Rough figures, taken from calculations and perturbed at random

* GeO2, Cu on interstitial sites, q = +2, rutile, unpaired electrons: 1: approximate r2SCAN migration barrier (along [0 0 1]) 0.36 eV
* bixbyite Y2O3, Mg on the Y site paired with a Y vacancy [-4]: approximate r2SCAN (remark: The guest and the vacancy have formal charges of one sign, so they may repel, and be kept together only by the definition) migration energy (in all three dimensions) 2.18 eV
* AlN [P63mc], Fe(Al) diffusing via V(Al) carrying total charge -3, wurtzite, unpaired electrons: 5: approximate HSE06 long-range migration barrier (within the (0 0 1) plane) 2.17 eV
* ZrN [Fm-3m], vacancy-mediated F diffusion, rock-salt, on N's site, paired with a vacancy of N: approximate r2SCAN rate-limiting migration barrier (in all three dimensions) 2.2 eV
* Al2O3 [R-3c], Ag_int, q = +1, corundum: approximate HSE06 migration barrier (within the (0 0 1) plane) 1.9 eV
* Cu [Fm-3m], interstitial C diffusion, fcc: approximate r2SCAN migration barrier (in all three dimensions) 1.37 eV
* SiC [P63mc], interstitially diffusing Li with charge +1, 4H: approximate HSE06 hopping barrier for long-range diffusion (within the (0 0 1) plane) 1.73 eV